ML-r²SCAN with HSE06 band edges predicts that a Sc_Mg center in SrMgF4 (space group Cmc21) (in the growth that favours it most) (remark: further charges may be stable) has a defect formation energy of the -1 charge state for EF at the valence band edge of 10.03 eV. ML-r²SCAN+rVV10 with HSE06 band edges gives a P_S center in GaS (space group P63/mmc) (in the growth that favours it most) (remark: further charges may be stable) a defect formation energy of the -1 charge state for EF at the valence band edge of 2.06 eV. ML-r²SCAN with HSE06 band edges gives a H_i center in YGa3O6 (space group P21/m) (in the growth that favours it most) (remark: further charges may be stable) a defect formation energy of the -1 charge state for EF at the valence band edge of 6.31 eV. ML-r²SCAN with HSE06 band edges predicts that a Cr_Sn center in ilmenite-type CaSnO3 (in the growth that favours it most) (remark: further charges may be stable) has a defect formation energy of the -1 charge state for EF at the valence band edge of 3.81 eV. ML-r²SCAN+rVV10 with HSE06 band edges gives a N_Se center in BiSe2 (space group C2/m) (in the growth that favours it most) (remark: further charges may be stable) a defect formation energy of the -1 charge state for EF at the valence band edge of 4.22 eV. ML-r²SCAN with HSE06 band edges predicts that a N_Te center in CaTe (space group Fm-3m) (in the growth that favours it most) (remark: further charges may be stable) has a defect formation energy of the -1 charge state for EF at the valence band edge of 2.99 eV. ML-r²SCAN with HSE06 band edges predicts that a Nb_i center in Sc2NbSbO8 (space group C2/c) (in the growth that favours it most) (remark: further charges may be stable) has a defect formation energy of the -1 charge state for EF at the valence band edge of 8.48 eV. ML-r²SCAN with HSE06 band edges predicts that an O_F center in BaMgF4 (space group Cmc21) (in the growth that favours it most) (remark: further charges may be stable) has a defect formation energy of the -1 charge state for EF at the valence band edge of 6.03 eV. ML-r²SCAN with HSE06 band edges gives a Si_Ga center in GaP (space group P63mc) (in the growth that favours it most) (remark: further charges may be stable) a defect formation energy of the -1 charge state for EF at the valence band edge of 3.57 eV. ML-r²SCAN with HSE06 band edges predicts that a P_Ta center in Ta9PO25 (space group I-4) (in the growth that favours it most) (remark: further charges may be stable) has a defect formation energy of the -1 charge state for EF at the valence band edge of 5.15 eV. ML-r²SCAN+rVV10 with HSE06 band edges gives a H_i center in WSeS (space group P-6m2) (in the growth that favours it most) (remark: further charges may be stable) a defect formation energy of the -1 charge state for EF at the valence band edge of 3.46 eV. ML-r²SCAN with HSE06 band edges gives a Li_Ca center in Ca2Mg2GeSi (space group P4mm) (in the growth that favours it most) (remark: further charges may be stable) a defect formation energy of the -1 charge state for EF at the valence band edge of 0.41 eV. ML-r²SCAN with HSE06 band edges gives Fe on Bi's site in Ba2BiSbO6 (space group R-3) (in the growth that favours it most) (remark: further charges may be stable) a defect formation energy of the -1 charge state for EF at the valence band edge of 2.88 eV. ML-r²SCAN with HSE06 band edges gives a Pd_Cd center in Cd2GeSiP4 (space group I-4) (in the growth that favours it most) (remark: further charges may be stable) a defect formation energy of the -1 charge state for EF at the valence band edge of 2.54 eV. ML-r²SCAN with HSE06 band edges gives an O_Sb center in ScPtSb (space group F-43m) (in the growth that favours it most) (remark: further charges may be stable) a defect formation energy of the -1 charge state for EF at the valence band edge of 4.99 eV. ML-r²SCAN+rVV10 with HSE06 band edges predicts that a Cr_Cd center in Cd4TeSe3 (space group Pmm2) (in the growth that favours it most) (remark: further charges may be stable) has a defect formation energy of the -1 charge state for EF at the valence band edge of 2.44 eV. ML-r²SCAN+rVV10 with HSE06 band edges gives a Li_Zn center in Zn3BeSe4 (space group I-42m) (in the growth that favours it most) (remark: further charges may be stable) a defect formation energy of the -1 charge state for EF at the valence band edge of 1.21 eV. ML-r²SCAN with HSE06 band edges predicts that a Si_Ga center in Y3GaTe6 (space group Cmc21) (in the growth that favours it most) (remark: further charges may be stable) has a defect formation energy of the -1 charge state for EF at the valence band edge of 1.99 eV. ML-r²SCAN with HSE06 band edges gives N on Se's site in Na2PtSe2 (space group Cmc21) (in the growth that favours it most) (remark: further charges may be stable) a defect formation energy of the -1 charge state for EF at the valence band edge of 4.72 eV. ML-r²SCAN+rVV10 with HSE06 band edges predicts that a P_Se center in CaSe (space group Fm-3m) (in the growth that favours it most) (remark: further charges may be stable) has a defect formation energy of the -1 charge state for EF at the valence band edge of 2.19 eV. ML-r²SCAN with HSE06 band edges predicts that Al on C's site in Mg3B6C8 (space group C2221) (in the growth that favours it most) (remark: further charges may be stable) has a defect formation energy of the -1 charge state for EF at the valence band edge of 6.13 eV. ML-r²SCAN+rVV10 with HSE06 band edges gives an Ag antisite on the Be site in Ag$_2$BeGeS$_4$ (space group I-4, no. 82) (Δμ at the growth limit of lowest defect ΔH$_f$) (remark: further charges may be stable) a defect formation energy of the -1 charge state for EF at the valence band edge of 1.55 eV. ML-r²SCAN with HSE06 band edges gives a Cs_Fe center in CsFeSe2 (space group C2/c) (in the growth that favours it most) (remark: further charges may be stable) a defect formation energy of the -1 charge state for EF at the valence band edge of 3.52 eV. ML-r²SCAN with HSE06 band edges predicts that a N_Mg center in MgFe2As2 (space group P42/nmc) (in the growth that favours it most) (remark: further charges may be stable) has a defect formation energy of the -1 charge state for EF at the valence band edge of 3.31 eV. ML-r²SCAN+rVV10 with HSE06 band edges gives a V_Bi center in NaBi2Te3Cl (space group P21/m) (in the growth that favours it most) (remark: further charges may be stable) a defect formation energy of the -1 charge state for EF at the valence band edge of 2.03 eV. ML-r²SCAN with HSE06 band edges gives a B_Si center in Ge2Si2AsP3 (space group C2) (in the growth that favours it most) (remark: further charges may be stable) a defect formation energy of the -1 charge state for EF at the valence band edge of 1.64 eV. ML-r²SCAN with HSE06 band edges predicts that As on O's site in TaOAs (space group C2/m) (in the growth that favours it most) (remark: further charges may be stable) has a defect formation energy of the -1 charge state for EF at the valence band edge of 3.02 eV. ML-r²SCAN with HSE06 band edges gives B on Si's site in Si (space group Cmcm) (in the growth that favours it most) (remark: further charges may be stable) a defect formation energy of the -1 charge state for EF at the valence band edge of 1.18 eV. ML-r²SCAN+rVV10 with HSE06 band edges gives a N_Te center in Ga2GeTe (space group I-42d) (in the growth that favours it most) (remark: further charges may be stable) a defect formation energy of the -1 charge state for EF at the valence band edge of 2.54 eV. ML-r²SCAN+rVV10 with HSE06 band edges gives a Cl_S center in BaS3 (space group P-421m) (in the growth that favours it most) (remark: further charges may be stable) a defect formation energy of the -1 charge state for EF at the valence band edge of 2.33 eV. ML-r²SCAN with HSE06 band edges gives a F_O center in huntite (CaMg3(CO3)4) (in the growth that favours it most) (remark: further charges may be stable) a defect formation energy of the -1 charge state for EF at the valence band edge of 6.89 eV. ML-r²SCAN with HSE06 band edges predicts that a Cu_Sc center in Sc2O3 (space group C2/m) (in the growth that favours it most) (remark: further charges may be stable) has a defect formation energy of the -1 charge state for EF at the valence band edge of 3.21 eV.